Machine-learning estimates, not calculations

Pm-3m PrB6(111) on P3121 Se(10-10) by surrogate r²SCAN+rVV10 (remark: this method failed a lab check: work of separation) -> interfacial work of separation 0.8 J m-2
PtF4(010) [Fdd2]/HgCdTe2(001) [P-4m2] [zincblende (100)] stack by surrogate r²SCAN+rVV10 -> interfacial work of separation 0.5 J m-2